A fitted model's guesses for known or invented materials (not first-principles results):

| Formula | Symmetry | Case | Method | Remark | Charge-state +2 formation energy (EF at the VB maximum) [eV] |
|---|---|---|---|---|---|
| Zr2N2S | Immm, #71 | sulfur monovacancy, under the most favorable growth conditions for the defect | ML-r²SCAN with HSE06 band edges | further charges may be stable | -0.74 |
| Ce6CrSi2S14 | P1, #1 | sulfur-on-silicon antisite defect, under the most favorable growth conditions for the defect | ML-r²SCAN with HSE06 band edges | further charges may be stable | 1.20 |
| LaYPdSe3 | P21/m, #11 | selenium monovacancy, under the most favorable growth conditions for the defect | ML-r²SCAN with HSE06 band edges | further charges may be stable | 1.60 |
| BaLu4O8(PO4)2 | P31m | O vacancy, in the growth that favours it most | ML-r²SCAN with HSE06 band edges | further charges may be stable | -1.44 |
| SnO2 | Pbcn | N on O's site, in the growth that favours it most | ML-r²SCAN with HSE06 band edges | further charges may be stable | 0.20 |
| Ba2InTaO6 | Fm-3m, #225 | indium monovacancy, under the most favorable growth conditions for the defect | ML-r²SCAN with HSE06 band edges | further charges may be stable | 2.25 |
| Al2In4Ga6As11P | I-42m | As on Ga's site, in the growth that favours it most | ML-r²SCAN with HSE06 band edges | further charges may be stable | 0.33 |
| ordered Ga0.125Al0.875P | Cm, #8 | interstitial phosphorus, under the most favorable growth conditions for the defect | ML-r²SCAN with HSE06 band edges | further charges may be stable | 2.06 |
| ordered Mg0.25Cd0.25Zn0.5S | I-42m, #121 | sulfur monovacancy, under the most favorable growth conditions for the defect | ML-r²SCAN+rVV10 with HSE06 band edges | further charges may be stable | -1.07 |
| Sr2InPaO6 | P21/c, #14 | protactinium monovacancy, under the most favorable growth conditions for the defect | ML-r²SCAN with HSE06 band edges | further charges may be stable | 4.15 |
| alpha-Li2O | - | vanadium substitutional on lithium, under the most favorable growth conditions for the defect | ML-r²SCAN with HSE06 band edges | further charges may be stable | -4.27 |
| AcVO4 | I41/amd | interstitial V, in the growth that favours it most | ML-r²SCAN with HSE06 band edges | further charges may be stable | -4.52 |
| ordered MgBr0.5Cl1.5 | R-3m, #166 | nickel substitutional on magnesium, under the most favorable growth conditions for the defect | ML-r²SCAN+rVV10 with HSE06 band edges | further charges may be stable | -0.10 |
| SnPO3F | P21/c | C on O's site, in the growth that favours it most | ML-r²SCAN+rVV10 with HSE06 band edges | further charges may be stable | 2.32 |
| Ag2B2Se3S | P4/m | Tm on Ag's site, in the growth that favours it most | ML-r²SCAN with HSE06 band edges | further charges may be stable | 1.13 |
| Si9O17Te | P21, #4 | tellurium monovacancy, under the most favorable growth conditions for the defect | ML-r²SCAN with HSE06 band edges | further charges may be stable | 0.72 |